ML-HSE06 gives the (311) Sr6ZrSe8 surface (space group Fm-3m) (from the bulk band edges) an E_vac − E_VBM of 5.2 eV.
ML-HSE06 predicts that the (100) surface of Sr4Ga6O13 (space group I-43m) (from the bulk band edges) has an E_vac − E_VBM of 6.4 eV.
ML-r2SCAN gives the (100) HgTiO3 surface (space group P4mm) (from the bulk band edges) an E_vac − E_VBM of 6.1 eV.
ML-r2SCAN gives the (01-12) surface of RbRuO3 (space group R-3) (from the bulk band edges) an E_vac − E_VBM of 4.1 eV.
ML-r2SCAN gives the (100) CsCa2PaAs2O9 surface (space group Pna2_1) (from the bulk band edges) an E_vac − E_VBM of 5.2 eV.
ML-r2SCAN gives the (010) surface of CsRb3Bi2O5 (space group Cm) (from the bulk band edges) an E_vac − E_VBM of 3.7 eV.
ML-r2SCAN predicts that the (21-30) CuBiO2 surface (space group P6_3/mmc) (from the bulk band edges) has an E_vac − E_VBM of 4.3 eV.
ML-r2SCAN gives the (001) surface of VO(PO4) (space group P2_1/c) (from the bulk band edges) an E_vac − E_VBM of 8.7 eV.
ML-r²SCAN+rVV10 gives the (011) C5H6AgClN2O4 surface (space group P-1) (from the bulk band edges) an E_vac − E_VBM of 5.9 eV.
ML-HSE06 gives the (11-20) surface of Ba3AgInO6 (space group R-3c) (from the bulk band edges) an E_vac − E_VBM of 4.2 eV.
ML-HSE06 gives the (001) Sr(H2PO2)2 surface (space group C2/c) (from the bulk band edges) an E_vac − E_VBM of 7.6 eV.
ML-r2SCAN gives the (110) surface of Sr3Al2As4 (space group C2/c) (from the bulk band edges) an E_vac − E_VBM of 3.6 eV.
ML-r²SCAN+U predicts that the (101) Sc2MnCrO7 surface (space group P4_12_12) (from the bulk band edges) has an E_vac − E_VBM of 6.3 eV.
ML-r²SCAN+U predicts that the (100) surface of Si2MnH(P2H7) (space group P21/c) (from the bulk band edges) has an E_vac − E_VBM of 5.0 eV.
ML-HSE06 gives the (20-1) LiSeH·H2O surface (space group C2/m) (from the bulk band edges) an E_vac − E_VBM of 6.1 eV.
ML-HSE06 gives the (001) LiAlSiO4 surface (space group Pnma) (from the bulk band edges) an E_vac − E_VBM of 8.8 eV.
ML-r2SCAN predicts that the (120) C6H8O5 surface (space group P2/c) (from the bulk band edges) has an E_vac − E_VBM of 6.7 eV.
ML-HSE06 gives the (10-1) SrSc2SiO6 surface (space group P2_1/c) (from the bulk band edges) an E_vac − E_VBM of 6.9 eV.
ML-HSE06 gives the (110) Cs2SrHgF6 surface (space group Fm-3m) (from the bulk band edges) an E_vac − E_VBM of 8.0 eV.
ML-HSE06 gives the (100) C9H15NO surface (space group P2_1) (from the bulk band edges) an E_vac − E_VBM of 5.7 eV.
ML-r²SCAN+rVV10 predicts that the (110) Tb3InTe6 surface (space group Cmc2_1) (from the bulk band edges) (remark: 4f levels left out) has an E_vac − E_VBM of 5.3 eV.
ML-HSE06 gives the (001) BaCdSi2O6 surface (space group I4/mmm) (from the bulk band edges) an E_vac − E_VBM of 5.0 eV.
ML-r²SCAN+rVV10 gives the (001) surface of C6H8CdI2N4 (space group C2/c) (from the bulk band edges) an E_vac − E_VBM of 5.8 eV.
ML-r2SCAN predicts that the (110) NaYBHI4O14 surface (space group P1) (from the bulk band edges) has an E_vac − E_VBM of 7.1 eV.
ML-r2SCAN gives the (112) TmVO4 surface (space group I4_1/a) (from the bulk band edges) (remark: 4f levels left out) an E_vac − E_VBM of 7.7 eV.
ML-r²SCAN+rVV10 gives the (001) GaPSe4 surface (space group P-42c) (from the bulk band edges) an E_vac − E_VBM of 5.8 eV.
ML-r²SCAN+rVV10 predicts that the (100) SnGeO3 surface (space group P2_1/c) (from the bulk band edges) has an E_vac − E_VBM of 5.3 eV.
ML-HSE06 predicts that the (100) ZnSe2O5 surface (space group P2_1/m) (from the bulk band edges) has an E_vac − E_VBM of 7.9 eV.
ML-r²SCAN+rVV10 predicts that the (201) surface of Ba2Y2S5 (space group Pbam) (from the bulk band edges) has an E_vac − E_VBM of 4.8 eV.
ML-HSE06 predicts that the (010) Ti2WO6 surface (space group C2/m) (from the bulk band edges) has an E_vac − E_VBM of 5.5 eV.
ML-HSE06 gives the (100) SrSi2 surface (space group P2_1/c) (from the bulk band edges) an E_vac − E_VBM of 3.4 eV.
ML-r2SCAN predicts that the (0001) surface of Bi2Sn3Se6 (space group R-3m) (from the bulk band edges) has an E_vac − E_VBM of 5.2 eV.